At the ML-r2SCAN level, a neutral vacant sodium site in Na2SbB3O8 (P2_1/c, #14) (Na-rich) shows a defect formation energy of 5.42 eV.